Compound	Symmetry	Case	Theory	Remark	Result
FeSe2	Pnnm	O on Se's site, in the growth that favours it most	ML-r²SCAN with HSE06 band edges	further charges may be stable	formation energy (E$_{F}$ = E$_{g}$/2) 2.9 eV
Ag$_{2}$CdGeTe$_{3}$Se	Cm, monoclinic	point defect H$_{\mathrm{i}}$	an ML model of the study of a defect (r²SCAN+rVV10, against HSE06's band edges)	further charges may be stable	ΔH$_{f}$ of the defect at E$_{F}$ = E$_{VBM}$ + E$_{g}$/2 in its most favorable growth limit 1.5 eV
WMoO$_{6}$	Amm2, orthorhombic	point defect Ni$_{\mathrm{Mo}}$	an ML model of the study of a defect (r²SCAN, against HSE06's band edges, with one trapped carrier's self-interaction removed)	further charges may be stable	ΔH$_{f}$ of the defect at E$_{F}$ = E$_{VBM}$ + E$_{g}$/2 in its most favorable growth limit 4.4 eV
Y$_{2}$O$_{3}$	Fddd, orthorhombic	point defect Li$_{\mathrm{i}}$	an ML model of the study of a defect (r²SCAN, against HSE06's band edges)	further charges may be stable	ΔH$_{f}$ of the defect at E$_{F}$ = E$_{VBM}$ + E$_{g}$/2 in its most favorable growth limit -1.2 eV
CdS	F$\bar{4}$3m, cubic	point defect H$_{\mathrm{i}}$	an ML model of the study of a defect (r²SCAN, against HSE06's band edges)	further charges may be stable	ΔH$_{f}$ of the defect at E$_{F}$ = E$_{VBM}$ + E$_{g}$/2 in its most favorable growth limit 1.2 eV
Cu$_{2}$CdSnS$_{4}$	I$\bar{4}$2m, tetragonal	point defect F$_{\mathrm{S}}$, growth conditions giving the lowest defect formation energy	ML-r²SCAN+rVV10 with HSE06 band edges	further charges may be stable	formation energy (E$_{F}$ = E$_{g}$/2) 1.1 eV
AgCdGaTe$_{3}$	I$\bar{4}$2d, tetragonal	point defect Al$_{\mathrm{Ga}}$	an ML model of the study of a defect (r²SCAN, against HSE06's band edges)	further charges may be stable	ΔH$_{f}$ of the defect at E$_{F}$ = E$_{VBM}$ + E$_{g}$/2 in its most favorable growth limit 0.0 eV
SrMg$_{2}$As$_{2}$	P$\bar{3}$m1, trigonal	point defect S$_{\mathrm{As}}$, growth conditions giving the lowest defect formation energy	ML-r²SCAN+rVV10 with HSE06 band edges	further charges may be stable	formation energy (E$_{F}$ = E$_{g}$/2) 0.2 eV
BaSc$_{2}$Si$_{3}$O$_{10}$	P2$_{1}$/m, monoclinic	point defect N$_{\mathrm{O}}$, growth conditions giving the lowest defect formation energy	ML-r²SCAN with HSE06 band edges	further charges may be stable	formation energy (E$_{F}$ = E$_{g}$/2) 1.3 eV
Be11Al14O32	C2	O vacancy, in the growth that favours it most	ML-r²SCAN with HSE06 band edges	further charges may be stable	formation energy (E$_{F}$ = E$_{g}$/2) 1.5 eV
Mg$_{4}$ZrN$_{4}$	P$\bar{1}$, triclinic	point defect S$_{\mathrm{N}}$, growth conditions giving the lowest defect formation energy	ML-r²SCAN with HSE06 band edges	further charges may be stable	formation energy (E$_{F}$ = E$_{g}$/2) 0.2 eV
Cs$_{2}$HgGeTe$_{4}$	Fddd, orthorhombic	point defect I$_{\mathrm{Te}}$, growth conditions giving the lowest defect formation energy	ML-r²SCAN+rVV10 with HSE06 band edges	further charges may be stable	formation energy (E$_{F}$ = E$_{g}$/2) 0.9 eV
TiO$_{2}$	P2$_{1}$/c, monoclinic	point defect Nb$_{\mathrm{Ti}}$, growth conditions giving the lowest defect formation energy	ML-r²SCAN with HSE06 band edges	further charges may be stable	formation energy (E$_{F}$ = E$_{g}$/2) -0.1 eV
AlSiSe$_{3}$	P$\bar{3}$1m, trigonal	point defect Hf$_{\mathrm{Se}}$, growth conditions giving the lowest defect formation energy	ML-r²SCAN+rVV10 with HSE06 band edges	further charges may be stable	formation energy (E$_{F}$ = E$_{g}$/2) 4.3 eV
CuHg$_{2}$GaS$_{4}$	I$\bar{4}$, tetragonal	point defect H$_{\mathrm{i}}$, growth conditions giving the lowest defect formation energy	ML-r²SCAN with HSE06 band edges	further charges may be stable	formation energy (E$_{F}$ = E$_{g}$/2) 1.0 eV
Ag$_{2}$Ga$_{2}$Se$_{3}$S	C2, monoclinic	point defect V$_{\mathrm{Ga}}$, growth conditions giving the lowest defect formation energy	ML-r²SCAN with HSE06 band edges	further charges may be stable	formation energy (E$_{F}$ = E$_{g}$/2) 1.9 eV
CaSiO3	P-1	N on O's site, in the growth that favours it most	ML-r²SCAN with HSE06 band edges	further charges may be stable	formation energy (E$_{F}$ = E$_{g}$/2) 1.6 eV
MgZn$_{2}$Te$_{3}$	Cmc2$_{1}$, orthorhombic	point defect Zn$_{\mathrm{Te}}$, growth conditions giving the lowest defect formation energy	ML-r²SCAN+rVV10 with HSE06 band edges	further charges may be stable	formation energy (E$_{F}$ = E$_{g}$/2) 2.8 eV
Sr$_{2}$ScOsO$_{6}$	P2$_{1}$/c, monoclinic	point defect Sc$_{\mathrm{Sr}}$, growth conditions giving the lowest defect formation energy	ML-r²SCAN+rVV10 with HSE06 band edges	further charges may be stable	formation energy (E$_{F}$ = E$_{g}$/2) 1.6 eV
BaCuSeF	P4/nmm	Ba vacancy, in the growth that favours it most	ML-r²SCAN with HSE06 band edges	further charges may be stable	formation energy (E$_{F}$ = E$_{g}$/2) -0.4 eV
Ag$_{2}$CdSiSe$_{4}$	I$\bar{4}$, tetragonal	point defect Cd$_{\mathrm{Ag}}$, growth conditions giving the lowest defect formation energy	ML-r²SCAN with HSE06 band edges	further charges may be stable	formation energy (E$_{F}$ = E$_{g}$/2) 0.3 eV
Al$_{2}$O$_{3}$	C2/m, monoclinic	point defect Tm$_{\mathrm{Al}}$, growth conditions giving the lowest defect formation energy	ML-r²SCAN with HSE06 band edges	further charges may be stable	formation energy (E$_{F}$ = E$_{g}$/2) 1.8 eV
Zr$_{2}$SeS$_{3}$	C2/m, monoclinic	point defect F$_{\mathrm{S}}$, growth conditions giving the lowest defect formation energy	ML-r²SCAN+rVV10 with HSE06 band edges	further charges may be stable	formation energy (E$_{F}$ = E$_{g}$/2) 0.2 eV
TiCrPbO$_{7}$	P4mm, tetragonal	point defect O$_{\mathrm{i}}$, growth conditions giving the lowest defect formation energy	ML-r²SCAN+rVV10 with HSE06 band edges	further charges may be stable	formation energy (E$_{F}$ = E$_{g}$/2) 1.9 eV